Read every value below as a machine-learned estimate of what the stated method would give, not as a calculation or measurement. Some random noise has been added.

Next is O at an interstitial site at the interface between PdGa5 (relaxed from COD 1522867) and Si(001) (remark: an idealized interface), where surrogate r2SCAN puts the segregation energy (energy change on moving the dopant from inside the semiconductor to its most stable interface site) at -0.4 eV.
Surrogate r2SCAN predicts the interface segregation energy (referenced to the dopant inside the semiconductor, negative if the best interface site attracts it) for an interstitial Ni atom at the interface that SiGe(001) forms with Mg (remark: an idealized interface) to be about -1.28 eV.
In the case of substitutional Sb in the interfacial region of V5Si3 (relaxed from COD 1539602)/SiGe(110) (remark: an idealized interface), the bulk-to-interface transfer energy (dopant energy at the best interface site minus that in the semiconductor) from surrogate r2SCAN is about -1.2 eV.
As for the Cl interstitial at an interface site in the ScSi/SiGe(001) stack (remark: an idealized interface), the segregation energy (energy change on moving the dopant from inside the semiconductor to its most stable interface site) with surrogate r2SCAN comes out at -3.2 eV.
In this work, the interface segregation energy (lowest-energy interface site minus semiconductor bulk site) for Ga on the Si sublattice at the junction of Y2Au (relaxed from COD 2018284) and Si(110) (remark: an idealized interface) at the surrogate r2SCAN level is about -0.8 eV.
The interface segregation energy (lowest-energy interface site minus semiconductor bulk site) that surrogate r2SCAN assigns to interstitial Cl where Be meets Ge(111) (remark: an idealized interface) is -0.7 eV.
For a system consisting of interstitial Ru at the interface that Si(001) forms with RhGe (MnP type) (remark: an idealized interface), the surrogate r2SCAN segregation energy (minimum dopant energy over interface sites minus its energy within the semiconductor) is -2.4 eV.
